Surrogate-model predictions

| Formula | Method | Remark | Result |
|---|---|---|---|
| KNdTe₂(0001)/BaI₂(001) stack | ML-estimated r2SCAN+rVV10 | - | separation work 0.33 J m⁻² |
| TiAlN₂(001) [rock salt (100)]/KSnAs(101̄0) stack | ML-estimated r2SCAN+rVV10 | this method failed a lab check: work of separation | separation work 0.96 J m⁻² |
| BeS(111)A/cubic C(111) stack | ML-estimated r2SCAN+rVV10 | - | separation work 3.29 J m⁻² |
| CuCl(111)A/Ar(111) stack | ML-estimated r2SCAN+rVV10 | - | separation work 0.11 J m⁻² |
| Ti(101̄1)/Cs₂PtCl₆(110) stack | ML-estimated r2SCAN+rVV10 | this method failed a lab check: work of separation | separation work 2.26 J m⁻² |
| MnP-type PdSi(111)/Fe(110) interface | ML-estimated r2SCAN+rVV10 | this method has passed no lab check, and failed one on pairs that react | ideal work of separation (W_sep) 3.7 J m⁻² |
| P63/mmc Co(0001) on Pm-3m ErMg(110) | ML-estimated r2SCAN+rVV10 | - | separation work 3.34 J m⁻² |
| Pm-3m LuMg(110) on R-3c LaAlO3(11-20) | ML-estimated r2SCAN+rVV10 | this method failed a lab check: work of separation | separation work 2.54 J m⁻² |